# Surrogate-model predictions

The Va_O defect in Al₄Zr₃O₁₂ [P1] was studied in ML-DD-RSH-CAM (remark: further charges may be stable), where its ε(1+/0) − E_v equals 5.33 eV.

Within ML-r2SCAN+rVV10, glassy Si₀.₆Sr₀.₁₉B₀.₁₇Mg₀.₀₄O₀.₈₀₈N₀.₅₈₅ (remark: a learned potential made the glass) is found to have a mass density of 3.00 g/cm³.

Within ML-r2SCAN, Nb₂Ni₉Zn [P4/mmm] is found to have a Drude plasma frequency of 2.07 eV.

Within ML-r2SCAN+rVV10, C₂₂H₄F₈O₂ [P1̄] is found to have a m_e* of 4.0 mₑ.

Within ML-r2SCAN+rVV10 with HSE06 band edges, tetragonal BaS₃ (101) grown on orthorhombic perovskite YScO₃ (110) is found to have a ΔE_v (BaS₃ relative to YScO₃) of 1.49 eV.

BaNi₅As₂ [Immm] was studied in ML-r2SCAN, where its predicted band gap E_g equals 0.00 eV.

Within ML-r2SCAN, tetragonal zinc diphosphide (at a temperature of 300 K) is found to have an isotopically pure κ_ph of 19.7 W m⁻¹ K⁻¹.

Within ML-r2SCAN, CrNbO4 [Pbcn] is found to have an incompressibility of 232 GPa.

Within ML-r2SCAN+rVV10, amorphous Zr86Co14 oxide (remark: a learned potential made the glass) is found to have a formation energy per atom of -3.48 eV/atom.

glassy As₅₀Sb₅₀ was studied in ML-r2SCAN+D3 (remark: a learned potential made the glass), where its formation energy per atom equals -0.03 eV/atom.

Within ML-r2SCAN, the interchange of one Ge atom and one Hf atom in Ti₂GeHf₃ [R3̄] (charge: 0) is found to have a formation energy of a pair of neighbouring anti-site defects of 2.02 eV.

Within ML-r2SCAN, largely disordered RuSc in contact with a-ZrO₂, with 7 interfacial O atoms per nm² (remark: a learned potential made the glass; this method failed a lab check) is found to have an effective work function of 3.60 eV.

ThTiN(100) [Cmmm] was studied in an ML model of the study of adsorption in HSE06 (starting from r2SCAN+rVV10's structures), where its adsorption energy E_ads of CO calculated with the HSE06 hybrid functional equals -2.69 eV.

MnHf₂NbC₂N₂ [R3̄m] was studied in ML-r2SCAN, where its rigidity modulus equals 158 GPa.

glassy 34.2B₂O₃-53.7SiO₂-12.1CaO (mol%) was studied in ML-r2SCAN+rVV10 (remark: a learned potential made the glass), where its mass density equals 2.15 g/cm³.

Within ML-r2SCAN, amorphous Ge55As12Zn7Te26 (remark: a learned potential made the glass) is found to have an ε(0) of 24.6.